tetragonal In9La8PtSn9 (104) in I-4m2, #119 / ML-RPBE / H adsorption energy (RPBE): -0.4 eV
SbPtGe5 in P4/mmm / ML-r2SCAN / heat of formation: 0.1 eV per atom
monoclinic As2Ga3In2Pt4Si12Te in C2/m, #12 / ML-r2SCAN / predicted E_gap: 0.0 eV
tetragonal Pt5ScW4 (111) in P4/m, #83 / ML-PBEsol / surface energy σ: 2.8 J/m2
cubic AgRhTiZn in F-43m, #216 / ML-r2SCAN / predicted E_gap: 0.0 eV
Pr2Al2At in P63/mmc, (0001) surface / ML-r²SCAN+rVV10 / surface energy σ: 0.7 J/m2
P63/mmc Lu(0001) on Cmcm Gd3NbO7(111), fit 4 / ML-r²SCAN+rVV10 (remark: this method failed a lab check) / interface separation energy: 2.4 J/m2
cubic NdPt2 (111) covered by cubic LuPd (110), coincidence cell 4 / ML-r²SCAN+rVV10 (remark: this method failed a lab check) / interface separation energy: 2.9 J/m2
IrGe/N-terminated diamond (110) Schottky junction / ML-r²SCAN with HSE06 band edges (remark: this method failed a lab check) / φBn: 2.5 eV
Nb3Cd on amorphous Al2O3 / ML-r2SCAN (remark: a learned potential made the glass; this method failed a lab check) / effective work function (EWF): 3.9 eV
Ca4MnO6 in R-3c, Ca migration by the vacancy mechanism, charge: 2, path: the easiest / ML-r²SCAN on a learned potential's paths / migration barrier: 1.3 eV
β-AlGaO3/β-Al1.5In0.25Ga0.25O3 interface, (001) orientation, at the in-plane lattice constant of β-Al0.5Ga1.5O3 / an ML model of a dielectric-dependent hybrid + spin-orbit coupling (remark: this method failed a lab check) / barrier height for holes going from β-AlGaO3 to β-Al1.5In0.25Ga0.25O3: 0.1 eV